Estimates from a network trained on simulations for possibly hypothetical materials

- RbBaAsO4 (R-3, rhombohedral): ML-DFT-HSE06 predicted band gap 5.88 eV
- 1L-GaTe contacted by CuZn (110): ML-r2SCAN+rVV10 with HSE06 band edges (remark: this method failed a lab check) electron barrier 0.58 eV
- Be2TmF7 (P21/c, monoclinic): ML-r2SCAN+rVV10 bulk modulus 50.9 GPa
- Y3Si5 on Cd2SeTe(110): ML-DFT-r2SCAN interface energy -0.35 J/m²
- β-Al1.25In0.25Ga0.5O3/β-Al0.75Ga1.25O3 on β-AlGaO3(010): an ML model of a dielectric-dependent hybrid + SOC (remark: this method failed a lab check) hole barrier from the first layer into the second -0.15 eV
- Zr3Si2 contact on 3C-SiC (110): ML-r2SCAN with HSE06 band edges (remark: this method failed a lab check) electron barrier 0.50 eV
- (110) ZnIn2Se4 surface (I-42m, tetragonal): ML-r2SCAN+rVV10 ionization potential 6.03 eV
- Fm-3m TiN(100) on P21/c LaVO4(001): ML-r2SCAN+rVV10 (remark: this method failed a lab check) work of separation 1.03 J/m²
- amorphous Ge12In7Se81: ML-r2SCAN+rVV10 (remark: a learned potential made the glass) density 4.44 g/cm³
- CsCl-type HoRh (110)/tetragonal Ga2AsP (001) [zincblende (100)] interface, coincidence cell 4: ML-r2SCAN+rVV10 with HSE06 band edges (remark: this method failed a lab check; 4f levels left out) electron barrier 0.97 eV
- CdSbBi (Pmn21): ML-DFT-HSE06 predicted band gap 0.00 eV
- amorphous Ti62Ta16Al8Mo14: ML-DFT-r2SCAN (remark: a learned potential made the glass; the modulus is about 15% above a fully relaxed glass's) Young's modulus 105 GPa
- monolayer SnO on In(101): ML-r2SCAN+rVV10 with HSE06 band edges (remark: this method failed a lab check) electron barrier 1.57 eV
- PtGe contact on ZnSe (001): ML-DFT-r2SCAN interface energy 1.06 J/m²
- crystalline VW deposited on a-HfO2: ML-DFT-r2SCAN (remark: a learned potential made the glass; this method failed a lab check) effective work function 3.94 eV
- C11H11NO4 (P-1), (1-11) surface: ML-DFT-r2SCAN surface energy 0.10 J/m²